README: all listed values are machine-learned estimates of what the stated method would give and should not be cited as calculations or measurements. Some random noise has been added.

The ML-HSE06 functional places the full dissociation energy (cost of separating the cluster into a vacancy and individual dopants, all neutral) for the dopant-decorated vacancy BiGa2V in Si at 5.1 eV.
For the InSn2V complex in Ge (remark: all defects neutral), the total binding energy expected from ML-HSE06 is about 2.1 eV.
At the ML-HSE06 level, the neutral-state binding energy for a defect pair in silicon with a single Cl atom replacing Si next to Sc at a site normally held by Si is about 3.3 eV.
For the defect-pair binding energy for an interstitial Ta atom directly beside the As_Ge substitutional defect in germanium (remark: all defects neutral), the ML-HSE06 value is 0.4 eV.
The predicted binding energy (drop in energy from two distant neutral defects to one neutral pair) for the Se-on-Si substitution and interstitial O side by side in Si, using ML-HSE06, is about 0.7 eV.
The ML-HSE06 prediction for the defect binding energy (pair and separate parts all uncharged, positive means bound) of a pair of adjacent defects in SiGe, ordered as zinc blende (the real alloy is random) comprising a single Cu interstitial and one Sc atom in an interstitial position is 0.72 eV.
The table lists the ML-HSE06 cumulative binding energy for a dopant-vacancy complex of composition Zn3InV in germanium (remark: all defects neutral) as about 4.3 eV.
